ML-r2SCAN+U and HSE06 predicts that monoclinic Zn2NiO3 in C2/m has a static εr of 15.1.